Estimated by a model fitted to DFT

Task: estimate the ML-predicted HSE06 result for Si on Ga's site next to a vacancy of N in wurtzite GaN in P63mc.
Answer: binding energy (positive if they attract) (Si_Ga(+1) + v_N(-1) → Si_Ga–v_N(0)) 0.29 eV